# Approximate values from a learned model

When F-43m BeTe(111)A on I222 Ag2BaSnSe4(010) is calculated with ML-r2SCAN+rVV10 with HSE06 band edges, the valence band offset of the film with respect to the substrate is -0.61 eV.
When Fm-3m ScN(100) on P-421m AgYTe2(001), fit 2 is calculated with ML-r2SCAN+rVV10 with HSE06 band edges, the valence band offset of the film with respect to the substrate is -0.32 eV.
We ran ML-r2SCAN+rVV10 with HSE06 band edges on AlInP2(112) [zincblende (110)] on top of CaHCl(001) and found that its valence band offset of the film with respect to the substrate is 1.62 eV.
We ran ML-r2SCAN+rVV10 with HSE06 band edges on P-4m2 InGaAs2(100) [zincblende (110)] on P2/c Lu2WO6(001) and found that its valence band offset of the film with respect to the substrate is 3.50 eV.